Within ML-DFT (r2SCAN), monoclinic Ca2BiTaO6 in P2_1/c is found to have an ε(0) of 57.

Silicon replacing aluminum (Si(Al)) in monoclinic Ag2Al2SeS3 in C2 (in the growth regime where the defect forms most readily) was studied in ML-r²SCAN with HSE06 band edges (remark: further charges may be stable), where its defect formation energy E^f for a mid-gap Fermi level equals 0.6 eV.

Within ML-r²SCAN with HSE06 band edges, YSe on BP(110) (remark: this method failed a lab check) is found to have an n-type Schottky barrier of 1.6 eV.

Bi2SiO5(110) contacted by Au(110) was studied in ML-r²SCAN+rVV10 with HSE06 band edges (remark: this method failed a lab check), where its n-type Schottky barrier equals 1.7 eV.

Within ML-r²SCAN with HSE06's shift, amorphous AlTiOx (Al:Ti = 84:16) (remark: a learned potential made the glass; this method failed a lab check) is found to have a predicted optical band gap Eg from the Tauc plot of 4.3 eV.

NdBi2GeNbO9 in P21 was studied in ML-DFT (r2SCAN), where its rigidity modulus equals 56 GPa.

Within ML-r²SCAN+rVV10 with HSE06 band edges, Mg(0001)/corundum-structured In2O3(01−12) is found to have an n-type Schottky barrier of -0.7 eV.

amorphous Sc–Te–S (13 at.% Sc, 14 at.% Te and 73 at.% S) was studied in an ML model of a learned potential, where its mass per unit volume equals 3.0 g/cm³.